Surrogate-model predictions

At the ML-predicted r²SCAN+rVV10 level, the V(110)/MoN-terminated MoN(11$\bar{2}$0) (δ-MoN structure) interface (remark: this method has passed no lab check, and failed one on pairs that react) shows a W$_{sep}$ of 5.26 J/m².